Output of a DFT surrogate for known or invented materials.

ML-DFT (r2SCAN) predicts that the Ca–Rh exchange defect in tetragonal calcium rhodium phosphide CaRh₂P₂ (space group I4/mmm, no. 139) (charge: 0) has an energy cost of swapping two nearby atoms of 3.9 eV.
ML-r2SCAN+rVV10 with HSE06 band edges predicts that P42/mnm RuIn3(101) on R-3c RhF3(10-14), fit 3 has a valence band lineup (RuIn₃ measured from RhF₃) of 1.5 eV.